According to ML-DFT (r2SCAN), Nb4N5/Si (110) has an interfacial energy of 1.40 J m⁻².
According to an ML model of the study of adsorption in HSE06 (starting from r²SCAN's structures), tetragonal Nb4Ge2Ni(103) surface [I4/mmm] has a HSE06 adsorption energy of N of -2.22 eV.
At the ML-DFT (r2SCAN) level, orthorhombic Ti3Nb2MoB4 [Amm2] shows a bulk modulus K of 228 GPa.
At the ML-DFT (r2SCAN) level, trigonal CsK2YNb2O8 [P-3] shows a predicted band-gap energy of 5.04 eV.
At the ML-r²SCAN and r²SCAN+rVV10 level, rhombohedral Bi2SeS2 [R3m] shows an εs of 56.1.
According to ML-hybrid DFT (HSE06), monoclinic RbAl5O8 [C2/m] has a predicted band-gap energy of 6.47 eV.
At the ML-RPBE level, trigonal CuPt2RhTe6(0001) surface [P-31m] shows an energy of oxygen adsorption with the revised Perdew–Burke–Ernzerhof (RPBE) functional of 1.79 eV.
At the ML-r²SCAN+rVV10 level, Li3PO4 (110) (lithiophosphate type) with a Ni (111) overlayer (remark: this method failed a lab check) shows an ideal work of separation of 0.62 J m⁻².